These calculated values have been blurred a little, so none is exact.

Question: For an Al vacancy neighboring a H interstitial in rhombohedral perovskite LaAlO$_3$ (remark: the host may rearrange around v_Al–H_i(+2); the host may rearrange around v_Al(+1)), what is the pairing energy (V$_{Al}^{+1}$ + H$_{i}^{+1}$ ⇌ (V$_{Al}$–H$_{i}$)$^{+2}$, > 0 is attractive) in approximate HSE? Answer: about 1.69 eV.
The table lists the approximate HSE migration barrier for 3D percolation for diffusion of interstitial Ti in Ge (Fd$\bar{3}$m, No. 227, diamond-cubic, q = +1, unpaired electrons: 3) as about 1.5 eV.
The entry for diffusion of Ta-site Ge via Ta vacancies in Ta (Im$\bar{3}$m, No. 229, bcc) records the approximate r²SCAN energy at the top of the highest solute-atom jump as about 0.33 eV.
The predicted upper bound on the 3D migration barrier for diffusion of interstitial Ga in SnO$_2$ (P4$_2$/mnm, No. 136, rutile, q = +3), using approximate r²SCAN, is about 2.37 eV.
If you need the pairing energy (neutral defects, > 0 is attractive) for a Si dopant on a Ge site neighboring a Ge vacancy in α-quartz GeO$_2$ (P3$_1$21, No. 152) (remark: Si_Ge–v_Ge(0) has rearranged away from the named sites; the host may rearrange around Si_Ge–v_Ge(0); Si_Ge–v_Ge can rearrange into a lower defect; v_Ge can rearrange into a lower defect), approximate HSE gives about 0.7 eV.
Within approximate r²SCAN (Ansatz, relaxing), the segregation energy per point defect for the W Σ5(310) grain boundary with C at interstitial site 1 comes to about -3.1 eV.
Evaluating the valence-band offset (KNb$_{0.75}$Sb$_{0.25}$O$_3$ minus BaTiO$_3$) for KNb$_{0.75}$Sb$_{0.25}$O$_3$/BaTiO$_3$ on SrTiO$_3$(001) with approximate dielectric-dependent hybrid + SOC gives -0.57 eV.
In the approximate r²SCAN+rVV10 with HSE06 band edges description of 1L-WSi$_2$N$_4$/1L-Mo$_{0.5}$W$_{0.5}$Te$_2$, the conduction-band offset (WSi$_2$N$_4$ minus Mo$_{0.5}$W$_{0.5}$Te$_2$) is about 0.46 eV.
Next is a Ti$_{0.9}$Hf$_{0.1}$O$_2$/GaN stack (remark: a learned potential made the glass; this method failed a lab check: barrier for electrons), where approximate r²SCAN with hybrid band edges puts the conduction-band offset (Ti$_{0.9}$Hf$_{0.1}$O$_2$ minus GaN) at 0.62 eV.
The approximate HSE prediction for the pairing energy (Fermi level at the valence band maximum, > 0 is attractive) of a F dopant on an O site neighboring a F dopant on an O site in sapphire (Al$_2$O$_3$) is about -0.88 eV.
Checked the approximate HSE barrier to migration in the [0 1 0] direction for Hf migration by the interstitial mechanism in InGaZnO4 (P2/m, ordered crystalline, charge +4) (remark: In r2SCAN a form with the displaced host atom further from the guest, or the host further rearranged, lies up to 0.9 eV below the lowest compact form) and got 1.7 eV.
Our approximate r²SCAN estimate of the band line-up shift (Si$_{0.5}$Ge$_{0.5}$ minus Ge) for substitutional Sn on Ge or Si sites at the Si$_{0.5}$Ge$_{0.5}$/Ge(001) interface (1.55×10¹⁴ cm⁻²) (remark: the alloy is an ordered stand-in) is -0.02 eV.
With the approximate HSE functional, the pairing energy (neutral defects, > 0 is attractive) for a B dopant on a Ga site neighboring a Si dopant on a Ga site in wurtzite GaN (P6$_3$mc, No. 186) works out to about 0.05 eV.
The approximate r²SCAN prediction for the free energy of grain boundary segregation of rhenium in ruthenium at 800 K is about -0.03 eV.
